At the ML-HSE06 hybrid DFT level, the (10-14) facet of barium rhenium selenide Ba2Re6Se11 in R-3c (from the bulk band edges) shows an electron affinity of 2.98 eV.

According to ML-r2SCAN+rVV10 and r2SCAN, the lithium vanadium selenide LiVSe2 in P63/mmc has a hole Frohlich coupling of 0.64.

According to ML-r2SCAN+rVV10 shifted to the HSE06 gap, YMnTlBi4Se7S2 in P1 has an efficiency of an ideal solar cell 0.5 μm thick by direct absorption of 24.2 %.

At the ML-r2SCAN+rVV10 level, a-GeSbSe (atomic ratio Ge:Sb:Se = 34:10:56) (remark: a learned potential made the glass) shows a mean bond length of 2.488 Å.

At the ML-r2SCAN with HSE06 band edges level, a Co-for-Nd substitution in β-Mo2NdRbO8 (under the most favorable growth conditions for the defect) (remark: further charges may be stable) shows a formation energy with Fermi level at valence band top (charge -1) of 4.22 eV.

At the ML-r2SCAN meta-GGA level, Mg8Al6Ga2ReHg2 in Cmmm shows a least unscreened plasma energy over polarisations of 3.30 eV.

According to ML-r2SCAN meta-GGA, intermetallic Pd5Mg4Ga in P4/mmm has a transverse sound speed of 1.99 km/s.

According to ML-r2SCAN+rVV10, the cerium silicide Ce4Si3 in I-43d has a size of the spin polarisation at Fermi level of 78.8 %.

At the ML-r2SCAN with HSE06 band edges level, Ni on Al's site in GaAl2N3 in Cc (in the growth that favours it most) (remark: further charges may be stable) shows a formation energy with Fermi level at valence band top (charge +1) of 2.42 eV.

According to ML-r2SCAN+rVV10, a film of orthorhombic Sb2Se3 (100) on orthorhombic Bi2SiO5 (100) has an interface dipole of -0.28 eV.

According to ML-r2SCAN meta-GGA, the cadmium beryllium oxide CdBeO2 in Pna21 has a distance to the next valence band of 0.011 eV.

At the ML-r2SCAN+U level, the ruthenium magnesium vanadium fluoride RuMg2VF8 in Cmmm shows a highest longitudinal phonon frequency at gamma of 607 cm-1.

According to ML-r2SCAN meta-GGA, intermetallic HfScOs2 in Cmcm has an elastic constant (C66) of 85.9 GPa.

At the ML-r2SCAN meta-GGA level, intermetallic Ca2MnNb3 in R-3m shows a reflectance (550 nm) of 59.2 %.

According to ML-r2SCAN meta-GGA, intermetallic Y6PdAu5 in P3m1 has a plasmonic quality −ε1/ε2 at 633 nm of 0.85.

According to ML-r2SCAN meta-GGA, CdZrVS4 in Pmma has a size of the spin polarisation at Fermi level of 0.5 %.